formula; symmetry; system; method; remark; result
Bi3Mn4O12(PO3); P312; -; ML-r2SCAN+U+rVV10; without LO-TO splitting; highest Γ-point phonon frequency 1005 cm^-1
Sr3BaO4; Cmmm; vanadium substituting for Sr; ML-HSE06; further charges may be stable; transition level ε(1+/0) measured from the VBM 3.2 eV
TlGaEr; P63/mmc; -; ML-PBEsol; -; electron-phonon resistivity at 300 K 32 uOhm cm
Rb6MgBr8; Cmme; -; ML-r2SCAN+rVV10; -; conduction-band effective mass 0.4 m_e
monolayer GaTe on ZrSiS; -; -; ML-r2SCAN+rVV10 with HSE06 band edges; this method failed a lab check; Schottky barrier Φ_n 1.2 eV
PbLi2SiS4; I-42m; -; ML-r2SCAN; -; conduction-band effective mass 0.5 m_e
interface of Ge with Si1−xGex (x = 0.03125) on a (001) Si0.5Ge0.5 substrate; -; -; ML-HSE06 with spin–orbit coupling; this method failed a lab check; electron barrier from Ge into Si0.96875Ge0.03125 -0.7 eV
melt-quenched amorphous Sb0.37Se0.33S0.3; -; -; ML-r2SCAN with HSE06's shift; "a learned potential made the glass; this method failed a lab check"; estimated E_g (Tauc) 1.5 eV
melt-quenched amorphous Ta0.52Ga0.25Bi0.23O2.02; -; -; ML-r2SCAN with HSE06's shift; "a learned potential made the glass; this method failed a lab check"; estimated E_g (Tauc) 4.4 eV
PAs2Te3; P-3m1; -; ML-r2SCAN+rVV10; without LO-TO splitting; highest Γ-point phonon frequency 304 cm^-1
(021)-oriented NiEuH3 surface; Cmcm; -; ML-RPBE; -; hydrogen adsorption energy calculated with the RPBE functional -0.2 eV
C12H16Co3P16O2; C2/m; -; ML-r2SCAN+rVV10; -; hole effective mass 6 m_e
IrIn2CoSe2; I-4m2; -; ML-r2SCAN; -; optical dielectric constant calculated with r2SCAN 21
Cu3Au (111)–SrF2 (110) interface; -; -; ML-r2SCAN+rVV10 with HSE06 band edges; -; Schottky barrier Φ_n 4.2 eV
Na2BiSbTe4; P2/m; neutral Te vacancy, Te-rich; ML-r2SCAN+rVV10; -; formation energy E_f 2.0 eV
ZrNi/F-terminated diamond (100) stack; -; -; ML-r2SCAN with HSE06 band edges; this method failed a lab check; Schottky barrier Φ_n 0.5 eV
Ga (010)–KCl (110) interface; -; -; ML-r2SCAN+rVV10 with HSE06 band edges; -; Schottky barrier Φ_n 2.8 eV
NaAgS; I4/mmm; -; ML-r2SCAN; -; shear modulus of elasticity 14 GPa
C12H22N10O8; P-1; -; ML-r2SCAN+rVV10; -; ΔH_f -0.4 eV atom⁻¹
(10-14)-oriented Ti3Sc5N2 surface; R-3m; -; ML-RPBE; -; oxygen adsorption energy calculated with the RPBE functional -3.6 eV
Zr3Nb6Co8SiC6; Pm; -; ML-r2SCAN; -; ΔH_f -0.4 eV atom⁻¹
CdHg2Te2S; I-4m2; -; ML-r2SCAN+rVV10; -; ΔH_f -0.3 eV atom⁻¹
CuMnCr2O6; R3; -; ML-r2SCAN+U; -; estimated band-gap energy 0.3 eV
amorphous Co69B11Mo9Ga11; -; -; ML-r2SCAN; a learned potential made the glass; dens. 8.7 g/cm^3